Properties predicted by machine learning for known or invented materials (not calculations)

We ran ML-RPBE on a (0 0 1)-oriented tetragonal ZnPd6In surface in P4/mmm and found that its DFT-RPBE adsorption energy E_ads of O is 1.45 eV.
We ran ML-DFT (r2SCAN) on the (105) surface of Y4AgHg3 in I4/mmm and found that its E_ads(H) from r2SCAN is -0.86 eV.
We ran ML-RPBE on a (1 1 0)-oriented cubic Y2LiSi surface in Fm-3m and found that its RPBE E_ad(CH3) is 0.02 eV.
We ran ML-RPBE on a (1 1 6)-oriented tetragonal Sc6MgHf4N9 surface in I-4m2 and found that its DFT-RPBE adsorption energy E_ads of O is -2.52 eV.
We ran ML-DFT (r2SCAN) on a (0 1 0)-oriented orthorhombic In4RhY surface in Cmcm and found that its E_ads(H) from r2SCAN is -0.17 eV.
We ran ML-RPBE on a (1 -2 0)-oriented triclinic Pd8Co27Se33 surface in P-1 and found that its DFT-RPBE adsorption energy E_ads of H is -0.05 eV.
When a (1 1 0)-oriented orthorhombic ZnIrTi2 surface in Cmcm is calculated with ML-BEEF-vdW, on RPBE's structures, the E_ads(H) from BEEF-vdW is -0.59 eV.
We ran an ML model of the study of adsorption in HSE06 (starting from r²SCAN's structures) on the (110) surface of Sn4AsTe3 in P4/mmm and found that its HSE06 adsorption energy of N is 1.72 eV.